Formula	Space group	Functional	Intraband plasma frequency [eV]
Zr3PtV3	Cmm2	ML-r²SCAN	1.90
LaRh4As4	P4/mmm	ML-r²SCAN	3.44